According to ML-r2SCAN, the RhIn/AlGaAs2(001) interface has an interface energy of 0.83 J/m².
At the ML-r2SCAN+rVV10 with HSE06 band edges level, P-3m1 PtSe2(0001) on Cmc21 Si2N2O(010), fit 3 (remark: this method failed a lab check) shows an electron barrier of 4.77 eV.